Estimated by a model fitted to DFT

{"compound": "α-quartz SiO2", "space_group": "P3221", "system": "interstitial K next to interstitial Li", "method": "ML-estimated HSE06 hybrid DFT", "binding energy of the complex ((K_i-Li_i)⁰ formed from K_i⁻¹ + Li_i⁺¹, energy released on pairing) [eV]": 2.09}
{"compound": "4H-SiC", "system": "complex of a bismuth substitutional on carbon and a vanadium substitutional on silicon", "method": "ML-HSE06 hybrid DFT", "binding energy of the complex ((Bi_C-vanadium_Si)⁺¹ formed from Bi_C⁺¹ + vanadium_Si⁰, energy released on pairing) [eV]": 1.05}
{"compound": "wurtzite AlN", "space_group": "P63mc", "system": "Ca on Al's site next to I on N's site", "method": "ML-predicted HSE06 hybrid DFT", "binding energy of the complex (n-type limit, E_F = E_c, energy released on pairing) [eV]": 0.51}
{"compound": "cubic Sc2O3", "space_group": "Ia-3, #206", "system": "chlorine–niobium complex (Cl_O–Nb_Sc)", "method": "estimated HSE06 hybrid DFT", "binding energy of the complex ((Cl_O-Nb_Sc)⁻¹ formed from Cl_O⁻¹ + Nb_Sc⁰, energy released on pairing) [eV]": 1.1}
{"compound": "m-HfO2", "system": "cadmium–yttrium complex (Cd_Hf–Y_Hf)", "method": "ML-estimated HSE06 hybrid DFT", "binding energy of the complex (neutral defects, energy released on pairing) [eV]": 0.84}
{"compound": "h-BN", "space_group": "P63/mmc", "system": "vacancy of N next to interstitial Cu", "method": "estimated HSE06 hybrid DFT", "binding energy of the complex ((V_N-Cu_i)⁻¹ formed from V_N⁻¹ + Cu_i⁰, energy released on pairing) [eV]": 3.36}
{"compound": "ordered Hf0.5Zr0.5O2", "space_group": "Pc, #7", "system": "copper–zirconium complex (Cu_Zr–Zr_i), ordered alloy", "method": "ML-HSE06 hybrid DFT", "binding energy of the complex (E_F = E_v + E_g/2, energy released on pairing) [eV]": 3.68}
{"compound": "GaAs", "system": "phosphorus–vacancy complex (P_Ga–V_Ga)", "method": "ML-predicted HSE06 hybrid DFT", "binding energy of the complex ((P_Ga-V_Ga)⁰ formed from P_Ga⁺² + V_Ga⁻², energy released on pairing) [eV]": 1.41}
{"compound": "θ-Al2O3", "system": "boron–sodium complex (B_Al–Na_i)", "method": "surrogate HSE06 hybrid DFT", "binding energy of the complex (neutral defects, energy released on pairing) [eV]": 0.84}
{"compound": "β-Si3N4", "space_group": "P63/m", "system": "interstitial C next to interstitial H", "method": "estimated HSE06 hybrid DFT", "binding energy of the complex (n-type limit, E_F = E_c, energy released on pairing) [eV]": -0.25}
{"compound": "GaN", "system": "sulfur–vacancy complex (S_N–V_Ga)", "method": "ML-HSE06 hybrid DFT", "binding energy of the complex ((S_N-V_Ga)⁰ formed from S_N⁺¹ + V_Ga⁻¹, energy released on pairing) [eV]": 2.24}
{"compound": "Si", "system": "phosphorus–hydrogen complex (P_Si–H_i)", "method": "estimated HSE06 hybrid DFT", "binding energy of the complex ((P_Si-H_i)⁰ formed from P_Si⁺¹ + H_i⁻¹, energy released on pairing) [eV]": 0.95}
{"compound": "diamond-cubic Ge", "space_group": "Fd-3m", "system": "S on Ge's site next to interstitial K", "method": "surrogate HSE06 hybrid DFT", "binding energy of the complex (neutral defects, energy released on pairing) [eV]": 0.7}
{"compound": "alpha-CaF2", "system": "bromine–lithium complex (Br_F–Li_i)", "method": "ML-predicted HSE06 hybrid DFT", "binding energy of the complex ((Br_F-Li_i)⁺² formed from Br_F⁺¹ + Li_i⁺¹, energy released on pairing) [eV]": -0.17}
{"compound": "zinc-blende InP", "space_group": "F-43m", "system": "Si on In's site next to interstitial K", "method": "surrogate HSE06 hybrid DFT", "binding energy of the complex ((Si_In-K_i)⁺² formed from Si_In⁺¹ + K_i⁺¹, energy released on pairing) [eV]": -0.33}
{"compound": "MgO", "system": "potassium–nitrogen complex (K_i–N_i)", "method": "surrogate HSE06 hybrid DFT", "binding energy of the complex (neutral defects, energy released on pairing) [eV]": 4.15}
{"compound": "alpha-quartz GeO2", "space_group": "P3121", "system": "Li on Ge's site next to interstitial H", "method": "estimated HSE06 hybrid DFT", "binding energy of the complex (neutral defects, energy released on pairing) [eV]": 5.82}
{"compound": "cubic Y2O3", "space_group": "Ia-3, #206", "system": "zinc–zirconium complex (Zn_Y–Zr_Y)", "method": "ML-estimated HSE06 hybrid DFT", "binding energy of the complex ((Zn_Y-Zr_Y)⁺¹ formed from Zn_Y⁰ + Zr_Y⁺¹, energy released on pairing) [eV]": 0.29}
{"compound": "A-La2O3", "system": "hafnium–potassium complex (Hf_La–K_i)", "method": "estimated HSE06 hybrid DFT", "binding energy of the complex (neutral defects, energy released on pairing) [eV]": 0.83}
{"compound": "α-SnO", "space_group": "P4/nmm", "system": "As on O's site next to Sc on Sn's site", "method": "ML-HSE06 hybrid DFT", "binding energy of the complex ((As_O-Sc_Sn)⁰ formed from As_O⁻¹ + Sc_Sn⁺¹, energy released on pairing) [eV]": 0.56}
{"compound": "2H-WSe2", "space_group": "P63/mmc", "system": "Mo on W's site next to Ta on W's site", "method": "ML-HSE06 hybrid DFT", "binding energy of the complex (E_F = E_v + E_g/2, energy released on pairing) [eV]": -0.16}
{"compound": "GaSb", "system": "nitrogen–copper complex (N_Sb–Cu_i)", "method": "ML-estimated HSE06 hybrid DFT", "binding energy of the complex ((N_Sb-Cu_i)⁺¹ formed from N_Sb⁰ + Cu_i⁺¹, energy released on pairing) [eV]": 0.15}
{"compound": "monoclinic ZrO2", "system": "copper–copper complex (Cu_i–Cu_i)", "method": "estimated HSE06 hybrid DFT", "binding energy of the complex (neutral defects, energy released on pairing) [eV]": 1.16}
{"compound": "ZnTe", "system": "complex of a tellurium-site vacancy and a vanadium interstitial defect", "method": "ML-predicted HSE06 hybrid DFT", "binding energy of the complex (E_F = E_v + E_g/2, energy released on pairing) [eV]": 0.88}